Machine-learning estimates, not calculations

estimated HSE06 gives the Sn_Zn-V_Zn pair in zinc-blende ZnS in F-43m (remark: shallow levels aren't counted) a +2/0 level relative to the VBM of 0.28 eV.

ML-predicted HSE06 gives a chromium atom at an interstitial site beside selenium substituting for oxygen in low quartz (SiO2) (remark: shallow levels aren't counted) a transition level above valence band (0/-1) of 7.02 eV.

ML-predicted HSE06 predicts that the first-neighbour pair formed by Se on the O sublattice and Al substituting for In in InGaZnO4 in P2/m (an ordered alloy) (remark: shallow levels aren't counted) has a position of the +1/0 level above the VBM of 1.03 eV.

ML-predicted HSE06 predicts that the Sc_Zn-V_Zn pair in wurtzite ZnO (remark: shallow levels aren't counted) has a E(0/-1) − E_VBM of 0.69 eV.

ML-estimated HSE06 predicts that the Ta_Be-Na_i complex in wurtzite BeO (remark: shallow levels aren't counted) has a 0/-1 level relative to the VBM of 7.71 eV.

surrogate HSE06 gives Na at a Ti site beside a Cu_Ti substitution in rutile TiO2 (remark: shallow levels aren't counted) a ε(-2/-4) − E_V of 1.04 eV.

ML-predicted HSE06 predicts that F on the N sublattice next to one F atom in an interstitial position in bulk hexagonal BN (remark: shallow levels aren't counted) has a ε(+1/0) referenced to the valence band edge of 4.44 eV.

ML-estimated HSE06 predicts that the F-on-As substitution with a single Si atom replacing As as its nearest neighbour in cubic BAs in F-43m (remark: shallow levels aren't counted) has a thermodynamic 0/-1 level above the valence band of 1.18 eV.

estimated HSE06 predicts that Ta occupying one Sc site immediately neighbouring the S-on-O substitution in C-type Sc2O3 (remark: shallow levels aren't counted) has a ε(0/-1) above the valence band maximum of 5.29 eV.

ML-estimated HSE06 gives a Li_i interstitial beside a nitrogen vacancy in wurtzite GaN (remark: shallow levels aren't counted) a transition level above valence band (+2/+1) of 2.38 eV.

surrogate HSE06 gives the Li_i-Li_i pair in diamond-cubic Ge in Fd-3m (remark: shallow levels aren't counted) a location of ε(+2/0) above the valence band edge of 0.63 eV.

estimated HSE06 predicts that Ti at a site normally held by C in the first coordination shell of S at a site normally held by C in diamond (remark: shallow levels aren't counted) has an energy of the 0/-1 transition above the valence band top of 4.34 eV.

surrogate HSE06 gives substitutional Zr on the Al site in the first coordination shell of a single Ta atom replacing Al in wurtzite AlN in P63mc (remark: shallow levels aren't counted) a E(+1/0) − E_VBM of 4.19 eV.

ML-predicted HSE06 predicts that Ga at a Hf site paired with Mn at a Zr site in HfZrO4 in Pc (an ordered alloy) (remark: shallow levels aren't counted) has a transition level above valence band (0/-1) of 1.32 eV.

ML-estimated HSE06 predicts that interstitial H next to interstitial N in rhombohedral LaAlO3 (remark: shallow levels aren't counted) has a ε(+2/0) − E_V of 2.09 eV.

estimated HSE06 predicts that the I_Si-Co_i pair in SiGe, ordered as zinc blende (the real alloy is random) (remark: shallow levels aren't counted) has a thermodynamic charge transition level (0/-1) from the valence band of 1.09 eV.

surrogate HSE06 gives the O_i-O_i pair in bulk 2H-WS2 (remark: shallow levels aren't counted) a transition level above valence band (0/-2) of 1.18 eV.

ML-estimated HSE06 gives a nearest-neighbor pair of Sn on the C site and B at a Si site in 3C-SiC (remark: shallow levels aren't counted) a thermodynamic +1/0 level above the valence band of 1.02 eV.

estimated HSE06 predicts that Fe in place of one Ge atom next to a Co interstitial in rutile GeO2 (remark: shallow levels aren't counted) has a (+1/0) level measured from the valence band maximum of 2.94 eV.

ML-estimated HSE06 gives P substituting for Si next to Na at a site normally held by Si in Si2N2O in Cmc21 (remark: shallow levels aren't counted) a +2/+1 level relative to the VBM of 0.01 eV.

ML-predicted HSE06 gives one Ba atom in place of a host Ga atom directly beside an extra O atom between lattice sites in β-Ga2O3 (remark: shallow levels aren't counted) a thermodynamic -1/-3 level above the valence band of 3.49 eV.

ML-estimated HSE06 predicts that a complex of Be on the W site and a Be_W substitution in 2H-WSe2 (remark: shallow levels aren't counted) has a position of the 0/-1 level above the VBM of 0.52 eV.

surrogate HSE06 predicts that Fe on Sn's site next to Sr on Sn's site in rutile SnO2 (remark: shallow levels aren't counted) has a transition level above valence band (+1/0) of 0.56 eV.

surrogate HSE predicts that the vanadium interstitial neighboring Al incorporated on the Ga sublattice in gallium(III) arsenide (GaAs) (remark: shallow levels aren't counted) has a (+/0) charge transition level above the VBM of 1.15 eV.